Surrogate-model predictions

| crystal | symmetry | case | functional | remark | trap level Et − Ev (+2/+1) [eV] |
|---|---|---|---|---|---|
| bixbyite In2O3 | Ia-3 | Hf on In's site next to Sc on In's site | ML-predicted HSE06 hybrid DFT | shallow levels aren't counted | 0.09 |